Estimates, from a fitted model

ML-estimated electrical resistivity ρ [μΩ cm]:
Co2FeTe4 is 182
K3Rh0.95Ir0.05 is 29.3
AgNi is 9.0
Ni3MgSb (Pm-3m) is 53
AlSi is 28.0
Cu9In2Dy is 18.3
Ni2AlB2C is 37.5
TiBe13 is 14.9